Machine-learning estimates for real and hypothetical materials.

Within ML-DFT (r2SCAN), YNi4As2 in P42/mnm is found to have an electron-phonon resistivity at 300 K of 37.7 uOhm cm.
Within ML-DFT (r2SCAN), La2YScSe2S2 in P-62m is found to have an estimated bandgap energy of 0.00 eV.
Within ML-DFT (r2SCAN), TmAgO in P4/nmm is found to have a ΔEf of -2.36 eV per atom.
Within ML-DFT (r2SCAN), amorphous Al2O3 with a Sb3Hf overlayer (remark: a learned potential made the glass; this method failed a lab check) is found to have a Φm,eff of 4.48 eV.
(NH4)2SiF6 in I4/m, no. 87 was studied in ML-DFT (r2SCAN), where its average electron effective mass equals 0.58 m₀.
Within ML-DFT (r2SCAN), a dilute La solute in Mo is found to have a dissolution energy from the elemental solute of 3.39 eV.
Within ML-DFT (r2SCAN), the (100) face of HgAl2SiP4 in I-4, no. 82 is found to have an ionisation energy of 5.55 eV.
Within ML-r²SCAN+rVV10 with HSE06 band edges, rhombohedral GeSb2Te4(0001)/orthorhombic Ag2SeO4(011) is found to have a valence band lineup (GeSb2Te4 measured from Ag2SeO4) of 1.28 eV.
Ba2NiAlN3 in P2_1/c, no. 14 was studied in ML-DFT (r2SCAN), where its ΔEf equals -0.83 eV per atom.
the CaSnO3/SrSnO3 heterojunction grown on La0.5Bi0.5In0.5Lu0.5O3(001) was studied in an ML model of a dielectric-dependent hybrid + SOC (remark: this method failed a lab check), where its valence band lineup (CaSnO3 measured from SrSnO3) equals -0.04 eV.
Within ML-r²SCAN+rVV10, Si2H10CdCl4N2 in P2_1/c, no. 14 (remark: without LO-TO splitting) is found to have a top zone-centre optical mode of 3557 cm⁻¹.
Within ML-r²SCAN with HSE06 band edges, a F monovacancy in CaTiF6 in R-3m, no. 166 (at the chemical potential limit most favorable to the defect) (remark: further charges may be stable) is found to have a formation energy ΔEf with the Fermi level at the center of the bandgap of -1.15 eV.